NaTaO3/SrGeO3 heterojunction, coherently strained to (001)-oriented SrTiO3
functional: an ML model of a dielectric-dependent hybrid + SOC
remark: this method failed a lab check
electron barrier from the first layer into the second: -1.82 eV

a-Y0.34Sr0.3Ta0.21Si0.15Ox
functional: an ML model of a learned potential
density: 5.25 g/cm³

Hf5Si3 deposited on ZnO (10-10)
functional: ML-r²SCAN with HSE06 band edges
remark: this method failed a lab check
electron barrier: -0.26 eV

Zn13Al3 intermetallic (P-3m1, trigonal), neutral V_Zn, Zn-rich limit
functional: ML-r2SCAN
formation energy: -0.21 eV

NiTa2O6 (nickel tantalate) (P42/mnm, tetragonal), V_O
functional: ML-HSE06
remark: further charges may be stable
transition level above valence band (+1/0): 3.58 eV

titanium platinum germanide (TiPtGe) (F-43m, cubic), As_Ge
functional: ML-HSE06
remark: further charges may be stable
transition level above valence band (+1/0): 1.52 eV

LiAlS2 (P21), (001) surface
functional: ML-r2SCAN
ionization potential: 6.41 eV

Ga (010)/LiTaO3 (10−10) interface
functional: ML-r²SCAN+rVV10 with HSE06 band edges
electron barrier: 1.08 eV

Pt (111)/1L-PdS2 junction
functional: ML-r²SCAN+rVV10
unrelaxed work of separation: 1.49 J/m²

a-Ge–As–Se (37 at.% Ge, 18 at.% As and 45 at.% Se)
functional: ML-r²SCAN+D3
remark: a learned potential made the glass
formation energy: -0.08 eV/atom

Sr9Y6Rh5 intermetallic (P4/mmm, tetragonal)
functional: ML-r2SCAN
plasma frequency: 2.00 eV

a-Y0.4Li0.36La0.24Ox
functional: ML-r2SCAN
remark: a learned potential made the glass
static dielectric constant: 18.3